triclinic Ca<sub>2</sub>HgSe<sub>4</sub>Te<sub>8</sub>Zn<sub>9</sub> (space group P-1, No. 2)
functional: ML-GW (G₀W₀@r2SCAN)
predicted energy gap: 2.21 eV

K3LaAs2 (space group Ibam)
functional: ML-HSE06
predicted energy gap: 1.44 eV

monoclinic Ni-Ag-Pd-Pt compound NiAgPd<sub>3</sub>Pt<sub>3</sub> (space group P2/c, No. 13)
functional: ML-HSE06
predicted energy gap: 0.00 eV

monoclinic C<sub>7</sub>H<sub>5</sub>I<sub>2</sub>O<sub>2</sub>Re (space group C2/m, No. 12)
functional: ML-HSE06
predicted energy gap: 2.59 eV

LiMg11HgAu5Ga6O24 (space group P-1)
functional: ML-HSE06
predicted energy gap: 2.02 eV

triclinic C<sub>24</sub>H<sub>20</sub>BrNO<sub>3</sub> (space group P1, No. 1)
functional: ML-HSE06
predicted energy gap: 3.68 eV

trigonal calcium tantalum sulfide CaTa<sub>2</sub>S<sub>6</sub> (space group P-31m, No. 162)
functional: ML-HSE06
predicted energy gap: 1.93 eV

monoclinic CK<sub>2</sub>MnO<sub>7</sub>P (space group P2<sub>1</sub>/m, No. 11)
functional: ML-HSE06
predicted energy gap: 2.69 eV

tetragonal beryllium cadmium sulfide Be<sub>3</sub>CdS<sub>4</sub> (space group P-4m2, No. 115)
functional: ML-DD-r2SCANH with spin-orbit coupling
predicted energy gap: 4.21 eV

orthorhombic ClI<sub>2</sub>Li<sub>2</sub>Tl (space group Cmcm, No. 63)
functional: ML-HSE06
predicted energy gap: 4.17 eV

Mg2MnAl3S8 (space group R-3m)
functional: ML-HSE06
predicted energy gap: 0.08 eV

orthorhombic lutetium protactinium oxide LuPaO<sub>4</sub> (space group Pmmn, No. 59)
functional: ML-HSE06
predicted energy gap: 4.41 eV